Ti<sub>3</sub>HfC<sub>4</sub> (100) surface in Pm-3m
functional: ML-r2SCAN+rVV10
E<sub>surf</sub>: 1.99 J/m2

Y<sub>2</sub>O<sub>3</sub> (yttria) in P-3m1, (0001) facet
functional: ML-r²SCAN
E<sub>surf</sub>: 0.93 J/m2

Ni3Cr2 in R-3m, (10-11) surface
functional: ML-r²SCAN
E<sub>surf</sub>: 2.39 J/m2

Fe3Pd in Fm-3m, (111) surface
functional: ML-r²SCAN
E<sub>surf</sub>: 2.17 J/m2

GdTlSe<sub>4</sub> (100) surface in P4/nbm
functional: ML-r2SCAN+rVV10
E<sub>surf</sub>: 0.51 J/m2

CuZrGe (101) surface in P4/nmm
functional: ML-r²SCAN
E<sub>surf</sub>: 1.98 J/m2

Mn<sub>2</sub>Nb<sub>9</sub>Ge<sub>14</sub>Mo<sub>39</sub> (1-21) surface in P-1
functional: ML-r²SCAN
E<sub>surf</sub>: 2.52 J/m2

V4InC2As in P-6m2, (20-21) surface
functional: ML-GGA-PBEsol
E<sub>surf</sub>: 1.89 J/m2

Ca6Pb2O in Fm-3m, (110) surface
functional: ML-r²SCAN
E<sub>surf</sub>: 0.73 J/m2

RhAgSc<sub>5</sub>Zr<sub>2</sub>Ca<sub>3</sub> (11-1) surface in Cm
functional: ML-r²SCAN
E<sub>surf</sub>: 0.93 J/m2

In<sub>8</sub>Au<sub>2</sub>Pt<sub>3</sub> (221) surface in Cmmm
functional: ML-r²SCAN
E<sub>surf</sub>: 0.79 J/m2

ReWMo<sub>2</sub> (221) surface in Fm-3m
functional: ML-r²SCAN
E<sub>surf</sub>: 3.34 J/m2